Output of a DFT surrogate for real and hypothetical materials.

ML-r2SCAN meta-GGA run on F in Ta at 500 K finished: free energy of grain boundary segregation = -1.46 eV
ML-r²SCAN+U and HSE06 run on BiCd2Cr2S12Sb in P42nm finished: electronic contribution to the dielectric constant = 7.65
ML-r2SCAN meta-GGA run on Co3Pt on amorphous SiO2 (remark: a learned potential made the glass) finished: rigid work of separation = 0.77 J m⁻²
ML-r2SCAN meta-GGA run on Al3NSc5(21-32) surface in P63/mcm finished: E_vac − EF = 3.45 eV
ML-r2SCAN meta-GGA run on Ag4MoO4 in I-4 finished: modulus of rigidity (G) = 12.7 GPa
ML-r2SCAN meta-GGA run on GeLu4Si3V4(001) surface in Amm2 finished: surface formation energy = 1.26 J m⁻²
ML-r²SCAN+rVV10 run on WS2(0001) (P63/mmc) on top of CaPtO3(110) (Cmcm) (remark: this method failed a lab check) finished: work of separation (WoS) = 0.57 J m⁻²
ML-r²SCAN and r²SCAN+rVV10 run on Na3SiTe3 in P21/c finished: static k value = 10.8
ML-HSE06 hybrid DFT run on O3Rh3Sr5 in P-62m finished: predicted energy band gap = 0.00 eV
ML-r2SCAN meta-GGA run on C12H2AgBr2N4 in P-1 finished: K0 = 17.5 GPa
ML-r²SCAN on a learned potential's paths run on GeHfNi2 in Fm-3m, interstitial Ni diffusion, path: the easiest finished: migration energy = 0.25 eV
ML-r2SCAN meta-GGA run on La8SeS3O16 in P-1 finished: static k value = 18.8
ML-r²SCAN+rVV10 run on Ge2InTe3 in Immm, neutral point defect V_Ge, germanium-rich environment finished: defect formation enthalpy ΔHf = -0.44 eV
ML-r²SCAN+rVV10 run on BrC2CoF6O4P in P-1 finished: K0 = 15.5 GPa
ML-r2SCAN meta-GGA run on Fe5Os2Rh5 in Pmma finished: Drude plasma frequency = 3.08 eV
ML-r²SCAN+rVV10 run on Ba3SiSnF4 in P-4m2 (remark: without LO-TO splitting) finished: highest Γ-point phonon frequency = 354 1/cm